Neither calculated nor measured, every value below is a machine-learned model's estimate of what the named method would find. Some random noise has been added.

The value we adopt for the surrogate HSE06 neutral-pair binding energy of a complex of Pt on the Ti sublattice and the O vacancy at nearest-neighbour separation in anatase TiO2 is 3.6 eV.
The surrogate r2SCAN prediction for the minimum segregation energy (interface minus semiconductor interior, at the most favourable site) of substitutional Al at an interface site in the WSi2 (MoSi2 type)/Si(001) stack (remark: an idealized interface) is about -1.1 eV.
Here the film-substrate work of separation (including relaxation, with the impurity remaining on the surface where it is more stable) for CoAl(110) deposited over a sheet density of 1.2e15 Cl atoms per cm² on Ta-ended TaN(10-11) (tungsten carbide structure) (remark: not checked against measurements) is given by surrogate r2SCAN as about 1.2 J/m².
We report the surrogate r2SCAN segregation energy (final minus initial energy as the dopant leaves the semiconductor interior for the best interface site) for the Nb3In/Si(111) heterointerface hosting interstitial vanadium (remark: an idealized interface) as -2.9 eV.
The relaxed work of separation for a film of Au(001) on bixbyite-type Sc2O3(110) with 5.9 atoms of H per square nanometre at the interface (remark: this method failed a lab check: a work of adhesion's change between two substrates), according to surrogate r2SCAN+rVV10, is about 1.1 J/m2.
